Estimates from a network trained on simulations for real and hypothetical materials (not calculations):

We ran ML-r²SCAN+rVV10 on LiF(100) (Fm-3m)/Os(0001) (P6$_{3}$/mmc) (remark: this method failed a lab check) and found that its work of separation W$_{sep}$ is 0.58 J m⁻².